crystal, symmetry, system, functional, remark, transition level ε(+1/0) measured from the VBM [eV]
AgMg₂GaS₄, I4̄2m, Al_Mg, ML-hybrid DFT (HSE06), further charges may be stable, 3.25
Mg₃InN₃, P4/mmm, V_N, ML-r2SCAN with HSE06 band edges, further charges may be stable, 0.93
Pt₂Pd₃Se₈, Pbam, W_Pt, ML-hybrid DFT (HSE06), further charges may be stable, 0.87
Be₁₅MoS₁₆, I4̄2m, F_S, ML-hybrid DFT (HSE06), further charges may be stable, 1.20
Cu₃NbSe₂S₂, Cmm2, F_Se, ML-r2SCAN with HSE06 band edges, further charges may be stable, 1.53
Na₃TaO₄, P2/c, Na_Ta, ML-hybrid DFT (HSE06), further charges may be stable, 1.34
CdZn3Te4, P-43m, Nd on Zn's site, ML-hybrid DFT (HSE06), further charges may be stable; 4f levels left out, 1.97
AgMgGaS₃, Cm, Mg_Ag, ML-hybrid DFT (HSE06), further charges may be stable, 2.11
HfO₂, Pnma, C_O, ML-hybrid DFT (HSE06), further charges may be stable, 2.66
CuKGeSe₄, I4̄, Ge_K, ML-r2SCAN+rVV10 with HSE06 band edges, further charges may be stable, 0.74
Ba₄AgAuO₆, Cmcm, N_O, ML-r2SCAN with HSE06 band edges, further charges may be stable, 0.76
K3SbO3, I-43m, Sb vacancy, ML-r2SCAN with HSE06 band edges, further charges may be stable, 1.33
Cu2Ga2Se3S, C2, Si on Ga's site, ML-DD-RSH-CAM, further charges may be stable, 2.05
ScPdSb, F4̄3m, W_Sb, ML-hybrid DFT (HSE06), further charges may be stable, 0.03
LiMg₂PtH₇, P6₃/mmc, V_H, ML-hybrid DFT (HSE06), further charges may be stable, 2.31
Cu₂Al₂Te₃S, C2, Co_Cu, ML-r2SCAN+rVV10 with HSE06 band edges, further charges may be stable, 0.65